Estimates, from a fitted model

# ML-estimated energy gap [electron volts]; ML-estimated Young's modulus [GPa]
Ba3MoN4 | 2.04 68
Mn4Sb2Cl3 | 1.96 44.1
rhombohedral terbium bismuth iodide Tb0.03Bi0.97I3 (R-3) | 1.81 18.4
RbNa2As (Fm-3m) | 0.89 28.9
SrCo(TiO3)2 | 2.03 208
Ag0.75Na0.25SbSe2 | 1.15 35.7
Ce3PSe5Cl2 | 1.96 60
CdHg(OCN)4 | 4.00 27.2
CuHg3(TeCl2)2 | 1.99 27.7
P0.4Sb1.6Se5 | 1.41 24.8
strontium hafnium titanium oxide SrHf0.41Ti0.59O3 | 3.38 256
gallium indium selenide Ga0.43In1.57Se3 | 1.98 42.6
Ge0.5Sn0.5Se | 0.95 41.3
CuYSO | 2.99 119
CdGeRb2Te4 | 1.36 22.6
cesium sulfide CsS4 | 2.46 13.5
In0.75Tl0.25PS4 | 2.95 31.3
PrRh0.1B0.9P2O8 | 4.58 112
tantalum cadmium nitride TaCd2N3 | 1.94 122
CsYCO3F | 5.78 71
Ga0.73Sb1.27Se0.3 | 0.61 61
thallium mercury molybdenum bromide Tl2Hg2MoBr8 | 2.01 18.9
In4Pb7S13 (C2/m) | 1.26 61
Cs3Sb0.4I1.6Cl9 | 2.14 13.4